LaSnIr2Ge2 (P-3m1); ML-DFT-r2SCAN; dielectric loss factor ε″ at 633 nm wavelength 15
Nb7In7GaSiPd48 (P4/mmm); ML-DFT-r2SCAN; dielectric loss factor ε″ at 633 nm wavelength 38
Sr2Mg3Si16Ge (P4_2/mnm); ML-DFT-r2SCAN; dielectric loss factor ε″ at 633 nm wavelength 11
Fe6ZnAl (Amm2); ML-DFT-r2SCAN; dielectric loss factor ε″ at 633 nm wavelength 18
YbCuGe (P-62m); ML-DFT-r2SCAN; dielectric loss factor ε″ at 633 nm wavelength 14
Hf2ReIr (Ima2); ML-DFT-r2SCAN; dielectric loss factor ε″ at 633 nm wavelength 25
La2NbPt (P4/mmm); ML-DFT-r2SCAN; dielectric loss factor ε″ at 633 nm wavelength 24
ZrFeAs (I4/mmm); ML-DFT-r2SCAN; dielectric loss factor ε″ at 633 nm wavelength 20
LuHf8In2Ni (P-62m); ML-DFT-r2SCAN; dielectric loss factor ε″ at 633 nm wavelength 21
Y8In3TeSe4 (R-3m); ML-r2SCAN+rVV10; dielectric loss factor ε″ at 633 nm wavelength 11
YVSi (P4/nmm); ML-DFT-r2SCAN; dielectric loss factor ε″ at 633 nm wavelength 21
InAuTe (P6_3/mmc); ML-DFT-r2SCAN; dielectric loss factor ε″ at 633 nm wavelength 26